Machine-learning estimates, not calculations

Ag(001) on scheelite-structured CaWO4(001); ML-r2SCAN+rVV10 (remark: this method failed a lab check: a work of adhesion's change between two substrates); work of separation: 0.5 J m-2
P63/mmc Ru(10-11) on Fm-3m Co(100); ML-r2SCAN+rVV10; work of separation: 4.83 J m-2
MgCl2(0001) [P-3m1] with an Al(111) [Fm-3m] overlayer; ML-r2SCAN+rVV10 (remark: this method failed a lab check: work of separation); work of separation: 0.21 J m-2
SrSnO3(010) [Pnma] with a K2MgH4(001) [I4/mmm] overlayer; ML-r2SCAN+rVV10; work of separation: 1.88 J m-2
Fm-3m NbN(100) on Fm-3m DyH2(110); ML-r2SCAN+rVV10; work of separation: 1.73 J m-2
YVO4(110) [I41/amd] with a K3Sb(0001) [P63/mmc] overlayer; ML-r2SCAN+rVV10; work of separation: 0.62 J m-2
Be(0001) on wurtzite-structured GaN(11−20); ML-r2SCAN+rVV10 (remark: this method failed its lab check); work of separation: 1.9 J m-2
Mg(0001) on LaInO3(001) (orthorhombic perovskite structure); ML-r2SCAN+rVV10 (remark: this method failed a lab check: a work of adhesion's change between two substrates); work of separation: 2.17 J m-2
Yb(111) [Fm-3m] with a TiO(20-1) [C2/m] overlayer; ML-r2SCAN+rVV10; work of separation: 1.43 J m-2
Nb(100) [Im-3m] with a Ba2Nb5O9(001) [P4/mmm] overlayer; ML-r2SCAN+rVV10; work of separation: 2.42 J m-2
BaBr2(001) [Pnma] with an Ag(111) [Fm-3m] overlayer; ML-r2SCAN+rVV10 (remark: this method failed a lab check: work of separation); work of separation: 0.49 J m-2
P6/mmm ThIr5(10-10) on P63/mmc Li3P(0001); ML-r2SCAN+rVV10 (remark: this method failed a lab check: work of separation); work of separation: 1.75 J m-2
Hf(10-10) [P63/mmc] with an Ir(100) [Fm-3m] overlayer; ML-r2SCAN+rVV10; work of separation: 6.66 J m-2
Re(0001) on Sn-terminated 211 MAX-structured Ti2SnC(0001); ML-r2SCAN+rVV10 (remark: this method has passed no lab check, and failed one on pairs that react); work of separation: 3.36 J m-2
ZnO(11-20) [P63mc] with a Ba2TiSi2O8(100) [P4bm] overlayer; ML-r2SCAN+rVV10; work of separation: 0.77 J m-2
R-3m Ba3P2O8(0001) on Pbam Ca2SnO4(010); ML-r2SCAN+rVV10; work of separation: 0.83 J m-2